Approximate values: calculated results with some random noise added.

The approximate HSE06 number for the segregation energy (from the interior of GaAs) of Cd in place of Al or Ga at the interface of Al0.25Ga0.75As on GaAs(001) (1.56×10¹⁴ per cm²) is about 0.06 eV.
Result for the In$_{0.25}$Ga$_{0.75}$N/GaN(0001) heterojunction with an interfacial Cu interstitial (at a coverage of 2.85 × 10¹⁴ atoms cm⁻²), approximate r2SCAN level, segregation energy (from the interior of In0.25Ga0.75N): 0.06 eV.
For reference, the approximate HSE06 segregation energy (from the interior of Si) for substitutional Sn on Ge or Si sites at the Ge/Si(111) interface (at a coverage of 1.95 × 10¹⁴ atoms cm⁻²) is -0.09 eV.
We consider Te_Ge or Te_Si at the Si$_{0.5}$Ge$_{0.5}$/Ge(001) heterointerface (at a coverage of 1.55 × 10¹⁴ atoms cm⁻²) (remark: the alloy is an ordered stand-in), for which the approximate r2SCAN segregation energy (from the interior of Ge) is about -0.16 eV.
Applied to Br as an interstitial at the interface of Si0.75Ge0.25 on Si(001) (0.84×10¹⁴ per cm²) (remark: the alloy is an ordered stand-in), approximate r2SCAN gives the segregation energy (from the interior of Si) as about 0.0 eV.
For the Ge/Si(111) heterojunction with Cu incorporated interstitially at the interface (at a coverage of 1.95 × 10¹⁴ atoms cm⁻²) (remark: another sort of site lies lower), the segregation energy (from the interior of Si) at the approximate r2SCAN level of theory is about 0.02 eV.
The entry for a substitutional Mg impurity (Ge or Si site) at the Si$_{0.75}$Ge$_{0.25}$-on-Si(001) interface (at a coverage of 0.84 × 10¹⁴ atoms cm⁻²) (remark: the alloy is an ordered stand-in) records the approximate r2SCAN segregation energy (from the interior of Si0.75Ge0.25) as 0.13 eV.
The approximate r2SCAN segregation energy (from the interior of Ge) for Ga in place of Ge or Si at the interface of Si0.5Ge0.5 on Ge(001) (1.55×10¹⁴ per cm²) (remark: the alloy is an ordered stand-in) is 0.02 eV.
